# Neural-network predictions

Task: estimate the ML-r2SCAN result for the crystalline HfC–a-Al2O3 interface (remark: a learned potential made the glass).
Answer: work per unit area to separate the interface without relaxation 1.47 J m-2

Q: What does ML-r2SCAN and r2SCAN+rVV10 give for Pb2CuS3F3 in C2/m, No. 12?
A: The low-frequency dielectric constant is 35.4.

Q: What does ML-r2SCAN give for magnesium phosphide in Ia-3, No. 206?
A: The effective mass of a hole (m*h) is 1.56 m_e.

Task: estimate the ML-r2SCAN result for the PdZn–a-Al2O3 interface (remark: a learned potential made the glass; this method failed a lab check).
Answer: WF_eff 4.17 eV

Q: What does ML-HSE06 give for C2H18CdN2O12S2 in P-1, No. 2?
A: The predicted band gap is 6.66 eV.

Q: What does ML-r2SCAN give for the (21-31) surface plane of ZrCa6O12 in R-3, No. 148 (from the bulk band edges)?
A: The ionization potential is 5.06 eV.

Q: What does ML-r2SCAN give for Y solute in Ta at 700 K?
A: The grain boundary segregation free energy is -0.94 eV.

Q: What does ML-r2SCAN give for Zn3RhZr2 in R-3m, No. 166?
A: The predicted band gap is 0.00 eV.